Estimated by a model fitted to DFT

{"compound": "tetragonal Ti2N(111) on top of rhombohedral Ti2O3(11-20)", "method": "ML-r²SCAN+rVV10", "work of separation [J/m²]": 2.74}
{"compound": "face-centered cubic Pt(110) on top of bct In(001)", "method": "ML-r²SCAN+rVV10", "work of separation [J/m²]": 3.72}
{"compound": "body-centered cubic K(100) on top of trigonal La2O3(01-11)", "method": "ML-r²SCAN+rVV10", "remark": "this method failed a lab check: work of separation", "work of separation [J/m²]": 0.27}
{"compound": "F-43m LiZnN(100) on F-43m BAs(100)", "method": "ML-r²SCAN+rVV10", "work of separation [J/m²]": 3.17}
{"compound": "Pm-3m ThRh3(111) on R-3m SnSb2Te4(0001)", "method": "ML-r²SCAN+rVV10", "remark": "this method failed a lab check: work of separation", "work of separation [J/m²]": 2}
{"compound": "Cmcm Y3Ge4(001) on R-3m Ba3Nb2O8(0001)", "method": "ML-r²SCAN+rVV10", "remark": "this method failed a lab check: work of separation", "work of separation [J/m²]": 1.09}
{"compound": "orthorhombic Ca2Ga2O5(010) on top of cubic NaF(100)", "method": "ML-r²SCAN+rVV10", "work of separation [J/m²]": 0.52}
{"compound": "orthorhombic PdSi(111) on top of cubic ThN(111)", "method": "ML-r²SCAN+rVV10", "work of separation [J/m²]": 3.33}
{"compound": "rhombohedral PdCoO2(01-12) on top of tetragonal Cu2CdSiTe4(110)", "method": "ML-r²SCAN+rVV10", "remark": "this method failed a lab check: work of separation", "work of separation [J/m²]": 0.87}
{"compound": "rhombohedral RbDyO2(10-14) on top of rhombohedral RbHoO2(10-14)", "method": "ML-r²SCAN+rVV10", "work of separation [J/m²]": 1.55}
{"compound": "Ag(001) deposited on lithium metasilicate-type Li2SiO3(100)", "method": "ML-r²SCAN+rVV10", "remark": "this method failed a lab check: a work of adhesion's change between two substrates", "work of separation [J/m²]": 0.43}
{"compound": "Pm-3m LuPd(110) on P42/mnm ZnSb2O6(101)", "method": "ML-r²SCAN+rVV10", "remark": "this method failed a lab check: work of separation", "work of separation [J/m²]": 4.01}
{"compound": "D03-ordered Fe3Al(100) on top of hexagonal MoC(11-20)", "method": "ML-r²SCAN+rVV10", "work of separation [J/m²]": 4.57}
{"compound": "monoclinic VS4(010) on top of B1 LuN(100)", "method": "ML-r²SCAN+rVV10", "work of separation [J/m²]": 0.6}
{"compound": "Fm-3m Ag(111) on I4/mcm Ta5Si3(110)", "method": "ML-r²SCAN+rVV10", "work of separation [J/m²]": 2.81}
{"compound": "cubic K2Se(111) on top of high-temperature hexagonal BaAl2O4(0001)", "method": "ML-r²SCAN+rVV10", "work of separation [J/m²]": 1.56}
{"compound": "hexagonal Nd(0001) on top of orthorhombic Ir2Si(001)", "method": "ML-r²SCAN+rVV10", "work of separation [J/m²]": 3.96}
{"compound": "orthorhombic TiSi(210) on top of face-centered cubic Rh(111)", "method": "ML-r²SCAN+rVV10", "work of separation [J/m²]": 4.64}
{"compound": "Ba(110) deposited on C40-type TaSi2(11−21)", "method": "ML-r²SCAN+rVV10", "remark": "this method has passed no lab check, and failed one on pairs that react", "work of separation [J/m²]": 1.85}
{"compound": "Cmcm LaRh(010) on F-43m CuCl(110)", "method": "ML-r²SCAN+rVV10", "remark": "this method failed a lab check: work of separation", "work of separation [J/m²]": 1.39}
{"compound": "cubic HfRu(110) on top of trigonal AgScSe2(10-14)", "method": "ML-r²SCAN+rVV10", "remark": "this method failed a lab check: work of separation", "work of separation [J/m²]": 2.18}
{"compound": "γ-Ni(100) on top of tetragonal CoGa3(100)", "method": "ML-r²SCAN+rVV10", "work of separation [J/m²]": 3.75}
{"compound": "orthorhombic ZrTe5(010) on top of cubic Fe(111)", "method": "ML-r²SCAN+rVV10", "work of separation [J/m²]": 1.47}
{"compound": "hexagonal Hf(0001) on top of orthorhombic perovskite YScO3(001)", "method": "ML-r²SCAN+rVV10", "remark": "this method failed a lab check: work of separation", "work of separation [J/m²]": 2.49}